Learned estimates of DFT results

triclinic W2AgSrO8 [P-1]
functional: ML-r²SCAN
magnetization M: 0.00 Bohr magnetons per atom

K2Y3BO4N2 [R-3m]
functional: ML-r2SCAN0
magnetization M: 0.00 Bohr magnetons per atom